# Learned estimates of DFT results for materials that may not exist (not first-principles results)

[ML-DFT (r2SCAN)] Zr4Al (space group I4/m): Poisson's coefficient ν = 0.316